# Values estimated by a neural network (not simulated directly)

compound; theory; remark; hole barrier from the first layer into the second [eV]
In0.0625Ga0.9375As/In0.375Al0.625As on InAs(001); ML-HSE06+SOC; this method failed a lab check; 0.43
InP0.0625Sb0.9375/InSb interface (substrate: CdTe(001)); ML-HSE06+SOC; this method failed a lab check; -0.04
In0.25Al0.75N/In0.3125Al0.25Ga0.4375N interface (substrate: GaN(0001)); ML-HSE06+SOC; this method failed a lab check; -0.32
In0.0625Ga0.9375As0.625Sb0.375/Al0.375Ga0.625P interface (substrate: InP(110)); ML-HSE06+SOC; this method failed a lab check; 0.66
In0.4375Al0.5625As/GaAs0.5625Sb0.4375 on InP(110); ML-HSE06+SOC; this method failed a lab check; -0.67
CdS0.75Te0.25/Zn0.5Cd0.5Te interface (substrate: InP(001)); ML-HSE06+SOC; this method failed a lab check; -0.88
AlAs0.875Sb0.125/Al0.25Ga0.75As on Ge(110); ML-HSE06+SOC; this method failed a lab check; -0.13
In0.875Ga0.125As0.3125P0.6875/In0.4375Al0.4375Ga0.125As0.375P0.125Sb0.5 interface (substrate: ZnTe(110)); ML-HSE06+SOC; this method failed a lab check; -0.33
GaSb/InAs0.125P0.875 interface (substrate: In0.375Al0.625As(001)); ML-HSE06+SOC; this method failed a lab check; 1.22
Al0.6875Ga0.3125As/In0.375Ga0.625As0.0625P0.9375 on GaAs(001); ML-HSE06+SOC; this method failed a lab check; 0.03
In0.875Al0.125As/Hg0.1875Cd0.8125Se on InP(001); ML-HSE06+SOC; this method failed a lab check; 0.58
Al0.3125Ga0.6875As0.75Sb0.25/ZnSe interface (substrate: In0.5Al0.5As(001)); ML-HSE06+SOC; this method failed a lab check; 0.93
In0.75Al0.25As/In0.5625Al0.4375As0.75Sb0.25 on GaSb(001); ML-HSE06+SOC; this method failed a lab check; -0.11
MgS0.75Se0.125Te0.125/In0.0625Al0.9375As0.6875P0.3125 interface (substrate: GaAs(001)); ML-HSE06+SOC; this method failed a lab check; -1.02
GaP0.375Sb0.625/In0.25Al0.75As interface (substrate: GaAs(001)); ML-HSE06+SOC; this method failed a lab check; 0.99
GaP0.125Sb0.875/In0.125Al0.875As0.1875Sb0.8125 interface (substrate: GaSb(001)); ML-HSE06+SOC; this method failed a lab check; 0.44
Al0.0625Ga0.9375As0.5625Sb0.4375/AlAs0.25Sb0.75 interface (substrate: GaSb(001)); ML-HSE06+SOC; this method failed a lab check; 0.39
GaSb/In0.3125Ga0.6875N interface (substrate: AlN(0001)); ML-HSE06+SOC; this method failed a lab check; 1.48
In0.625Al0.3125Ga0.0625P/In0.5Al0.5P interface (substrate: GaAs(001)); ML-HSE06+SOC; this method failed a lab check; 0.17
Si0.375Ge0.625/Si0.75Ge0.25 interface (substrate: Si0.25Ge0.75(001)); ML-HSE06+SOC; this method failed a lab check; 0.19
AlP0.3125Sb0.6875/Al0.25Ga0.75Sb interface (substrate: GaSb(001)); ML-HSE06+SOC; this method failed a lab check; -0.44
Al0.1875Ga0.8125N/In0.1875Al0.6875Ga0.125N interface (substrate: Al0.35Ga0.65N(10−10)); ML-HSE06+SOC; this method failed a lab check; 0.14
In0.1875Ga0.8125As0.5625P0.4375/GaAs0.9375Sb0.0625 interface (substrate: InP(001)); ML-HSE06+SOC; this method failed a lab check; -0.19
In0.375Al0.625As0.6875Sb0.3125/In0.1875Al0.8125Sb interface (substrate: Al0.1875Ga0.8125As(001)); ML-HSE06+SOC; this method failed a lab check; -0.52
GaAs0.6875Sb0.3125/Al0.625Ga0.375As0.3125Sb0.6875 interface (substrate: In0.375Al0.625As(001)); ML-HSE06+SOC; this method failed a lab check; -0.08
In0.5Al0.125Ga0.375As/In0.6875Al0.3125As0.75Sb0.25 interface (substrate: GaSb(001)); ML-HSE06+SOC; this method failed a lab check; 0.00
In0.5625Al0.4375As/In0.3125Ga0.6875As interface (substrate: GaSb(001)); ML-HSE06+SOC; this method failed a lab check; -0.34
CdS0.4375Se0.5625/MgS0.625Se0.0625Te0.3125 interface (substrate: InP(001)); ML-HSE06+SOC; this method failed a lab check; -0.13
In0.1875Al0.6875Ga0.125N/Al0.9375Ga0.0625N interface (substrate: GaN(10−10)); ML-HSE06+SOC; this method failed a lab check; 0.26
Al0.6875Ga0.3125As0.75P0.25/In0.25Ga0.75As interface (substrate: GaAs(001)); ML-HSE06+SOC; this method failed a lab check; -0.58
Hg0.5625Zn0.4375Te/GaSb interface (substrate: CdTe(001)); ML-HSE06+SOC; this method failed a lab check; -0.42
Al0.6875Ga0.3125As/In0.3125Ga0.6875As interface (substrate: GaAs(001)); ML-HSE06+SOC; this method failed a lab check; -0.52